| crystal | theory | remark | hole barrier from the first layer into the second [eV] |
|---|---|---|---|
| BaTiO3/LaScO3 on PrScO3(001) | an ML model of a dielectric-dependent hybrid + spin-orbit coupling | this method failed a lab check | 0.34 |
| β-Y2O3/β-Al1.5In0.25Ga0.25O3 heterostructure, pseudomorphic on β-Al0.75Ga1.25O3(001) | an ML model of a dielectric-dependent hybrid + spin-orbit coupling | this method failed a lab check | 0.35 |
| NaTaO3/PbHfO3 heterostructure, pseudomorphic on LaInO3(001) | an ML model of a dielectric-dependent hybrid + spin-orbit coupling | this method failed a lab check | -0.69 |
| β-Al0.25Ga1.75O3/β-Al0.75In0.5Ga0.75O3 heterostructure, pseudomorphic on β-Al0.5In0.5GaO3(−201) | an ML model of a dielectric-dependent hybrid + spin-orbit coupling | this method failed a lab check | -0.15 |
| KNbO3/SrZr0.5Sn0.5O3 heterostructure, pseudomorphic on BaSn0.25Ti0.75O3(001) | an ML model of a dielectric-dependent hybrid + spin-orbit coupling | this method failed a lab check | 0.73 |
| PbZr0.5Sn0.5O3/BaSnO3 on LaScO3(001) | an ML model of a dielectric-dependent hybrid + spin-orbit coupling | this method failed a lab check | 1.20 |
| CaHfO3/SrSn0.5Ti0.5O3 heterostructure, pseudomorphic on K0.5Na0.5Ta0.75Nb0.25O3(001) | an ML model of a dielectric-dependent hybrid + spin-orbit coupling | this method failed a lab check | -0.04 |
| LaAl0.5Y0.5O3/LaInO3 heterostructure, pseudomorphic on PbZrO3(001) | an ML model of a dielectric-dependent hybrid + spin-orbit coupling | this method failed a lab check | -0.14 |
| SrZr0.5Ti0.5O3/SrZr0.5Hf0.5O3 heterostructure, pseudomorphic on SrTiO3(001) | an ML model of a dielectric-dependent hybrid + spin-orbit coupling | this method failed a lab check | 0.29 |
| KTaO3/LaScO3 heterostructure, pseudomorphic on BaSnO3(001) | an ML model of a dielectric-dependent hybrid + spin-orbit coupling | this method failed a lab check | 0.14 |
| PbZr0.25Ti0.75O3/Y0.5Bi0.5ScO3 on LaSc0.5In0.5O3(001) | an ML model of a dielectric-dependent hybrid + spin-orbit coupling | this method failed a lab check | 0.13 |
| Ba0.5Sr0.5ZrO3/La0.5Y0.5LuO3 on BiAl0.25Sc0.75O3(001) | an ML model of a dielectric-dependent hybrid + spin-orbit coupling | this method failed a lab check | -1.01 |
| β-Al0.5In0.25Ga1.25O3/β-Al1.25In0.25Ga0.5O3 heterostructure, pseudomorphic on β-Al1.25Ga0.75O3(010) | an ML model of a dielectric-dependent hybrid + spin-orbit coupling | this method failed a lab check | 0.29 |
| BaSnO3/BiScO3 heterostructure, pseudomorphic on BaSnO3(001) | an ML model of a dielectric-dependent hybrid + spin-orbit coupling | this method failed a lab check | -1.12 |
| β-Al1.25In0.5Ga0.25O3/β-Al0.5Ga1.5O3 heterostructure, pseudomorphic on β-Al0.5In0.25Ga1.25O3(−201) | an ML model of a dielectric-dependent hybrid + spin-orbit coupling | this method failed a lab check | 0.08 |
| Ba0.5Sr0.5HfO3/Ba0.5Sr0.5Hf0.25Sn0.75O3 heterostructure, pseudomorphic on LaScO3(001) | an ML model of a dielectric-dependent hybrid + spin-orbit coupling | this method failed a lab check | 0.14 |